| Crystal | Method | Remark | ΔEc (barrier for electrons) [eV] |
|---|---|---|---|
| amorphous Si0.5Zr0.5O1.71N0.19 on 4H-SiC | ML-r2SCAN with hybrid band edges | a learned potential made the glass; this method failed a lab check | 1.17 |
| amorphous PNbO5 on monolayer WSe2 | ML-r2SCAN with hybrid band edges | a learned potential made the glass; this method failed a lab check | -0.32 |
| interface between amorphous AlNbO4 and GaN | ML-r2SCAN with hybrid band edges | a learned potential made the glass; this method failed a lab check | 1.34 |
| amorphous Hf2Sc2O7 on Si | ML-r2SCAN with hybrid band edges | a learned potential made the glass; this method failed a lab check | 1.52 |
| interface between amorphous Si0.9Ga0.1O1.67N0.19 and single-layer MoTe2 | ML-r2SCAN with hybrid band edges | a learned potential made the glass; this method failed a lab check | 1.96 |
| interface between amorphous Ca0.8Hf0.2O1.2 and Ge | ML-r2SCAN with hybrid band edges | a learned potential made the glass; this method failed a lab check | 2.35 |
| amorphous Lu0.7Si0.3O1.41N0.16 on GaN | ML-r2SCAN with hybrid band edges | a learned potential made the glass; this method failed a lab check | 2.07 |
| interface between amorphous Sc0.7Zr0.3O1.65 and InAs | ML-r2SCAN with hybrid band edges | a learned potential made the glass; this method failed a lab check | 3.22 |
| interface between amorphous La0.7B0.3O1.09N0.27 and 4H-SiC | ML-r2SCAN with hybrid band edges | a learned potential made the glass; this method failed a lab check | 0.39 |
| interface between amorphous Zr0.8Nb0.2O1.8N0.2 and 4H-SiC | ML-r2SCAN with hybrid band edges | a learned potential made the glass; this method failed a lab check | -0.25 |
| interface between amorphous Tm0.5Si0.5S1.5N0.17 and 4H-SiC | ML-r2SCAN with hybrid band edges | a learned potential made the glass; this method failed a lab check; 4f levels left out | 0.92 |
| amorphous Sc0.8B0.2O1.5 on 4H-SiC | ML-r2SCAN with hybrid band edges | a learned potential made the glass; this method failed a lab check | 0.94 |